These calculated values have been blurred a little, so none is exact.

If you need the E(+/−) - E_VBM for the Hᵢ–Oᵢ complex in diamond cubic Si, approximate DFT-r2SCAN gives 0.80 eV.
According to approximate DFT-HSE06, the E(2+/0) - E_VBM for the Si_Ga–Sn_Ga complex in alpha-GaN (remark: at or just beyond a band edge in HSE06) equals about 3.19 eV.
At the approximate DFT-HSE06 level, the acceptor ionization energy (0/−) for Al_Hf in HfZrO₄ (Pc, an ordered alloy) is 1.52 eV.
Modelling F on O's site next to N on O's site in rhombohedral LaAlO3 (R-3c) with approximate DFT-r2SCAN, one finds that the E(5+/4+) - E_VBM is about 0.43 eV.
The approximate PBE0 number for the E(+/0) - E_VBM of the Hf_Al–Hf_Al complex in alpha-Al₂O₃ is 6.8 eV.
Next is W on Hf's site next to interstitial O in monoclinic HfO2 (P21/c) (remark: W_Hf–O_i(+2) is lower with its parts further apart), where approximate DFT-HSE06 puts the E(3+/2+) - E_VBM at about 0.59 eV.
In this work, the E(0/2−) - E_VBM for the Al_Hf–Ga_Hf complex in HfZrO₄ (Pc, an ordered alloy) (remark: the host may rearrange around Al_Hf–Ga_Hf(0)) at the approximate DFT-HSE06 level is 1.91 eV.
For the E(+/0) - E_VBM of the Sn_C–Sn_C complex in diamond (C) (remark: Sn_C–Sn_C(+1) may not be converged; Sn_C–Sn_C(0) may not be converged), approximate DFT-HSE06 yields about 2.22 eV.
The E(+/0) - E_VBM for the In_Hf–Liᵢ complex in monoclinic HfO₂ (P2₁/c), according to approximate PBE0, is about 1.05 eV.
Modelling the Hf_In–Fᵢ complex in c-In₂O₃ (remark: Hf_In–F_i can rearrange into a lower defect) with approximate PBE0, one finds that the E(+/0) - E_VBM is 1.12 eV.
Entry for Si on Sc's site next to a vacancy of O in cubic Sc2O3 (Ia-3): approximate PBE0 E(−/3−) - E_VBM = 5.76 eV.
[approximate DFT-HSE06] The E(2+/+) - E_VBM for F on O's site next to a vacancy of Sn in rutile SnO2 (P42/mnm) (remark: F_O–v_Sn(+2) can rearrange into a lower defect; the host may rearrange around F_O–v_Sn(+2); a lower state of F_O–v_Sn(+2) may be missing; the host may rearrange around F_O–v_Sn(+1); F_O–v_Sn can rearrange into a lower defect) is about 0.7 eV.
At the approximate DFT-r2SCAN level, the E(+/0) - E_VBM for the Mg_Hf–Y_Hf complex in HfZrO₄ (Pc, an ordered alloy) (remark: the host may rearrange around Mg_Hf–Y_Hf(+1); Mg_Hf–Y_Hf can rearrange into a lower defect) is 0.09 eV.
Here the E(2+/0) - E_VBM for the Si_In–Hᵢ complex in zinc-blende InP (F-43m) is given by approximate DFT-HSE06 as 0.32 eV.
Applied to N vacancy in Si2N2O (Cmc21) (remark: v_N can rearrange into a lower defect; at or just beyond a band edge in HSE06), approximate DFT-r2SCAN gives the E(2−/3−) - E_VBM as 6.3 eV.
